Q: What does ML-r2SCAN+rVV10 with HSE06 band edges give for interstitial Nd in YNdCl₃ (C2/m, monoclinic) (remark: further charges may be stable; 4f levels left out)?
A: The donor level (+1/0) above Ev is 1.0 eV.

Task: estimate the ML-DFT-HSE06 result for In on Cu's site in CuInTeS (Cc) (remark: further charges may be stable).
Answer: donor level (+1/0) above Ev 1.0 eV